Estimates from a network trained on simulations for materials that may not exist (not calculations)

At the ML-HSE06 hybrid DFT level, Si5Cu2O8 (I4/mmm) shows a predicted band gap of 3.10 eV.
According to ML-r²SCAN+U, Co2Ti3Ba5F27 (R-3) has a predicted band gap of 2.86 eV.
At the ML-r2SCAN meta-GGA level, TmMn6Ge6 (Pnma) shows a phonon-limited resistivity at 300 K of 105 μΩ cm.
At the ML-r²SCAN, quasi-harmonic to first order level, Al5Y2Ba5B3O20 (P1) shows a mean linear thermal expansion at 300 K by r2SCAN of 7.7 10⁻⁶/K.
At the ML-r²SCAN+rVV10 level, melt-quenched amorphous Hf0.77Zr0.18Al0.05OxNy (N/(N+O) = 0.37) (remark: a learned potential made the glass) shows a Young's modulus of 162 GPa.
According to ML-r2SCAN meta-GGA, HfTm2O5 (Pnma) has a static dielectric constant of 16.4.
According to ML-r²SCAN+rVV10 with HSE06 band edges, monolayer SnSe2 on In(001) (remark: this method failed a lab check) has an electron barrier of 0.05 eV.
According to ML-r2SCAN meta-GGA, a Zr3TeN(1 3 1) slab (Cmcm) has a surface energy of 1.22 J/m2.
At the ML-r²SCAN with HSE06 band edges level, vanadium incorporated on the gallium sublattice in GaAuS2 (Cc) (remark: further charges may be stable) shows a transition level above valence band (0/-1) of 1.65 eV.
At the ML-r²SCAN, quasi-harmonic to first order level, Gd2LaAs3O12 (I4_1/a) shows a mean linear thermal expansion at 300 K by r2SCAN of 6.5 10⁻⁶/K.
At the ML-r2SCAN meta-GGA level, Hf2Ni on GaSb(110) shows an interface energy of 0.26 J/m².
According to ML-optB86b-vdW, InSc2LiS4 (R-3m) has a predicted band gap of 0.78 eV.